Values estimated by a neural network for materials that may not exist.

1. Ca3GeO (121) [Imma]/AlInP2 (001) [P-4m2] [zincblende (100)] heterojunction: ML-r²SCAN+rVV10 with HSE06 band edges valence offset (film less substrate) 1.47 eV
2. BeSiAsP in I212121: ML-DFT-r2SCAN (remark: without LO-TO splitting) highest zone-center phonon frequency 581 cm⁻¹
3. Zn2GaCr3Se8 in R-3m: ML-DFT-r2SCAN mean lattice thermal conductivity with one isotope of each element at 300 K by the Boltzmann equation in r2SCAN 8.4 W/(m K)
4. SrAlO3 in P-1, #2, T = 300 K: ML-r²SCAN+U isotopically pure lattice thermal conductivity 3.7 W/(m K)
5. Ba3Sr2Ge3PbO12 in P212121, #19: ML-DFT-HSE06 predicted band gap 5.15 eV
6. CsCaBr3 in Cmcm, #63: ML-r²SCAN+rVV10 hole mass 2.67 m_e
7. Sn(SCP)H(201) surface in Pnma, #62, from the bulk band edges: ML-r²SCAN+rVV10 ionization potential 4.89 eV
8. ZrAl2Si2 in I4/mmm, neutral Zr vacancy, Zr-rich: ML-DFT-r2SCAN formation energy 1.96 eV
9. CuTi(PO4)2 in P1: ML-DFT-r2SCAN bulk modulus 98 GPa
10. Ba2Ac2S5 in Cmce, #64: ML-r²SCAN+rVV10 mean electron effective mass 0.73 electron masses
11. Zn2C in Pnnm: ML-DFT-r2SCAN mean linear thermal expansion at 300 K 14.5 ppm/K
12. P4/nmm LaOBr(001) on Pmc21 AlInN2(010) [wurtzite (10-10)], fit 2: ML-r²SCAN+rVV10 (remark: this method failed a lab check) work of separation 0.40 J/m²
13. AgPt2Se3 in P-3m1, #164: ML-DFT-r2SCAN static dielectric constant 27.3
14. Sr4Bi2O in I4mm, #107, native bismuth interstitial (Bi_i): ML-DFT-HSE06 (remark: further charges may be stable) transition level above valence band (+1/0) 0.42 eV
15. Mg2GaSi3AsN8 in Pmn21, #31: ML-DFT-r2SCAN hole mass 1.93 m_e
16. C10H14V8TiO2 in C2/m, #12: ML-DFT-HSE06 predicted band gap 0.47 eV
17. CsNa5BaSi8O20 in P1, #1: ML-DFT-HSE06 predicted band gap 6.01 eV
18. YScO3 in Pnma: ML-r²SCAN+U, with HSE06's ε∞ static dielectric constant 25.7
19. Si0.8125Ge0.1875/Si0.09375Ge0.8125Sn0.09375 on Si0.15625Ge0.84375(001): ML-HSE06 + spin-orbit coupling (remark: this method failed a lab check) electron barrier from the first layer into the second 0.59 eV
20. CsAsSe2 in Pbca, B on Se's site: ML-DFT-HSE06 (remark: further charges may be stable) transition level above valence band (+1/0) 0.68 eV
21. Rh (111)/LiYF4 (101) stack: ML-r²SCAN+rVV10 with HSE06 band edges electron barrier 4.65 eV
22. Ba3PtZrSe2S4 in P21/c, K on Ba's site: an ML model of the study of a defect (r²SCAN, against HSE06's band edges, with one trapped carrier's self-interaction removed) (remark: further charges may be stable) defect's formation energy in mid-gap, under the growth that favours it 0.01 eV
23. Rb2Sr3Cu6Re2O20 in C2/c, #15: ML-DFT-r2SCAN predicted band gap 0.56 eV
24. NaBiO2 in Pna21, #33: ML-DFT-HSE06 predicted band gap 3.43 eV
25. SrHfO3 (001) [Pnma]/LaBO3 (101) [Pnma] heterojunction: ML-r²SCAN+rVV10 with HSE06 band edges valence offset (film less substrate) 0.46 eV
26. Ca3LaIn16Co4 in Cm, In and Co on each other's sites, charge: 0: ML-DFT-r2SCAN energy to exchange two nearby atoms 1.02 eV
27. Al in I4/mmm, #139, dilute Nb dopant: ML-DFT-r2SCAN heat of solution from its element -1.05 eV
28. LaS2O6(IO3) in Pbcm, #57, oxygen vacancy (V_O): ML-DFT-HSE06 (remark: further charges may be stable) transition level above valence band (0/-1) 3.79 eV
29. ZrTaS4 in P2/m, #10: ML-r²SCAN+rVV10 predicted band gap 0.00 eV
30. NaSrLiSiSe4 in P-1: ML-r²SCAN+rVV10 (remark: without LO-TO splitting) highest zone-center phonon frequency 459 cm⁻¹
31. V4As3/AlGaAs2 (001) Schottky contact: ML-r²SCAN with HSE06 band edges (remark: this method failed a lab check) electron barrier 1.08 eV
32. Ba2Sc2O5 in Pbam, #55, T = 300 K: ML-DFT-r2SCAN isotopically pure lattice thermal conductivity 4.1 W/(m K)